Within ML-r2SCAN, BaGdO2F (space group No. 74) is found to have an average electron effective mass of 0.64 m₀.

Mn2Zn3CoS4O2 (space group No. 2) was studied in ML-r2SCAN, where its hole mass equals 2.74 m₀.

Within ML-r2SCAN, a Zr3Os gate on a-ZrO2 (remark: a learned potential made the glass; this method failed a lab check) is found to have a WF_eff of 3.68 eV.

Within ML-r2SCAN+rVV10, Rb4AgAuSb2 (space group No. 12) is found to have an average electron effective mass of 0.39 m₀.